monoclinic Ga3Pd4In2 (C2/m, No. 12) was studied in ML-r2SCAN, where its N(EF) equals 0.296 per eV per atom.